Estimates, from a fitted model

For each compound: ML-estimated linear thermal expansion coefficient [10⁻⁶/K]; ML-estimated θ_D [kelvins]
Rb₅GaO₄ | 25 202
NaMoPBr4O15 | 32 257
SrBa(SiO₃)₂ | 12 414
AuPt₄ | 9 223
K₀.₉Na₀.₁AlSiO₄ | 12 499
Yb₀.₀₇₅Zr₀.₂₂₅Co₄Sb₁₂ | 10 305
LiMn2Al | 20 419
KSrBr3 | 34 160